Estimated by a model fitted to DFT

Crystal  Theory  Remark  Work of separation [J m⁻²]
α-Al(100)/tetragonal TiAl(110) interface  ML-r2SCAN+rVV10  -  3.4
Pd(111)/KBr(110)  ML-r2SCAN+rVV10  this method failed a lab check: a work of adhesion's change between two substrates  0.6
I4/mmm In(110) on R-3m RbLaO2(10-14)  ML-r2SCAN+rVV10  this method failed a lab check: work of separation  0.6
tetragonal Ta2Ni(110)/rhombohedral BiI3(0001) interface  ML-r2SCAN+rVV10  this method failed a lab check: work of separation  1.5
orthorhombic V3B4(001)/tetragonal Ba2ZrO4(001) interface  ML-r2SCAN+rVV10  this method failed a lab check: work of separation  1.6
Mo(110)/Pd2Si(11−21)  ML-r2SCAN+rVV10  this method has passed no lab check, and failed one on pairs that react  4
cubic GeTe(110)/cubic BaSnO3(100) interface  ML-r2SCAN+rVV10  -  0.9
6H SiC(10-10)/post-perovskite CaPtO3(010) interface  ML-r2SCAN+rVV10  -  3.3